Machine-learning estimates, not calculations

ML-estimated r²SCAN+rVV10 gives F-43m CuI(110) on R-3m RbLuO2(0001) a separation work of 0.4 J/m^2.